Surrogate-model predictions

Compound, Method, Work of interfacial separation [J/m2]
I4/mcm Ta2B(211) on P4/mmm TiAlN2(001) [rock salt (100)], ML-estimated r2SCAN+rVV10, 2.89
AlInP₂(100) [P4̄m2] [zincblende (110)]/TiS₃(101̄) [P2₁/m] interface, ML-estimated r2SCAN+rVV10, 0.33